# ML estimates for possibly hypothetical materials (not simulated directly)

Co2FeGa6 in C2/m, no. 12
functional: ML-r²SCAN+rVV10
rms Fermi velocity: 3.04 ×10⁵ m/s

YRh2GeSi in I4mm, no. 107
functional: ML-r²SCAN
rms Fermi velocity: 5.12 ×10⁵ m/s